Values estimated by a neural network for real and hypothetical materials

* Sc2MnAl5B2 (P4/mbm): ML-r2SCAN meta-GGA plasma frequency 2.44 eV
* amorphous 63.5HfO₂-20.1ZrO₂-5.8Ta₂O₅-10.6SiO₂ (mol%): ML-r2SCAN with HSE06's shift (remark: a learned potential made the glass; this method failed a lab check) predicted Tauc gap 5.13 eV
* Sc₃Ru₄Sb (Pmn2₁): ML-r2SCAN meta-GGA formation energy -0.56 eV/atom
* ZrNbO₄ (111̄) surface (P2₁/c): an ML model of the study of adsorption in HSE06 (starting from r2SCAN's structures) adsorption energy of CO by HSE06 -0.79 eV